ML estimates for known or invented materials (not calculations):

Compound; Symmetry; Case; Functional; Remark; Result
amorphous Si80B10Ge10 oxide; -; -; ML-r2SCAN+rVV10; a learned potential made the glass; formation energy -2.80 eV/atom
P0.7Ta0.3O2.5/GaAs stack; -; -; ML-r2SCAN with hybrid band edges; "a learned potential made the glass; this method failed a lab check"; electron barrier 2.19 eV
Sr2O(CN2); Pnma; (2 1 0) surface; ML-r²SCAN; -; ionization potential 4.49 eV
RbWOBr4; C2; V_W migration, ion charge: 1, path: the easiest; ML-r2SCAN on a learned potential's paths; -; migration barrier 1.66 eV
Ti19Ge5; Pmmm; (112) surface; ML-r²SCAN; -; surface energy 1.95 J/m2
Sc7VB16; P6/mmm; (10-10) surface; ML-r²SCAN; -; work function 3.58 eV
Hf6NiAg2; P-62m; Ni_Ag + Ag_Ni antisite pair, charge: 0; ML-r²SCAN; -; energy to exchange two nearby atoms 0.58 eV
Na5Ac10Mo6O36; C2/m; -; ML-HSE06; -; predicted band gap 0.50 eV
Ge0.7Sr0.3O1.7/Si stack; -; -; ML-r2SCAN with hybrid band edges; "a learned potential made the glass; this method failed a lab check"; electron barrier 0.68 eV
YPt3P; I4mm; -; ML-r²SCAN; -; shear modulus 63 GPa
In5Al4Au; P1; -; ML-r²SCAN; -; bulk modulus 59 GPa
amorphous Ge85Ba15 oxide; -; -; ML-r2SCAN with HSE06's shift; "a learned potential made the glass; this method failed a lab check"; predicted Tauc gap 4.46 eV
Ga8H24N4P4; I4_1/a; -; ML-r2SCAN+rVV10; -; hole mass 2.08 m_e
Ti4V2Se9S3; Cmme; -; ML-vdW-DF-cx; -; predicted band gap 0.00 eV
Nd2NpS5; Pmmn; -; ML-r²SCAN; 4f levels left out; predicted band gap 0.71 eV
Pm-3m YPt3(110) on Fd-3m Ge(100); -; -; ML-r2SCAN+rVV10; this method failed a lab check; work of separation 3.43 J/m²
Sb4Te3Se3; Pmc21; -; ML-HSE06; -; electronic permittivity 20.8
Ca4CdSe5; R3m; (11-20) surface; ML-r²SCAN; -; ionization potential 5.31 eV
amorphous Fe90B5P5; -; -; ML-r²SCAN; a learned potential made the glass; density 7.42 g/cm³
ordered Sr1.5Ca3.5Ga3; Fd-3m; -; ML-r²SCAN; -; plasma frequency 1.58 eV
Cu2ScRhO6; R3; -; ML-r2SCAN+U; -; electron effective mass 2.38 m_e
Ta2Ga4Co6Pt21; P-62c; -; ML-r²SCAN; -; predicted band gap 0.00 eV
LiSrLaAs2; P6_3mc; -; ML-r2SCAN+rVV10; -; mean lattice thermal conductivity with one isotope of each element at 300 K by the Boltzmann equation in r2SCAN 3.8 W/(m K)
HfGe7O16; P2; -; ML-r²SCAN; -; hole mass 9.1 m_e